Calculated results with some random noise added

2H-WS2 in P63/mmc, vacant S site paired with a missing S atom
functional: approximate HSE06
0/-1 level relative to the VBM: 0.9 eV

α-quartz SiO2 in P3221, aluminum replacing a silicon atom next to magnesium substituting for silicon
functional: approximate HSE06
remark: the host may rearrange around Al_Si–Mg_Si(+2); the host may rearrange around Al_Si–Mg_Si(+1)
ε(+2/+1) − E_V: -0.07 eV

InGaZnO4 in P2/m, nearest-neighbour configuration of Mg substituting for Zn and Li at a site normally held by Zn, an ordered alloy
functional: approximate HSE06
ε(+1/0) − E_V: 0.29 eV

wurtzite GaN, extra F atom between lattice sites next to one C atom in place of a host N atom
functional: approximate HSE06
remark: C_N–F_i can rearrange into a lower defect
location of ε(0/-2) above the valence band edge: 1.88 eV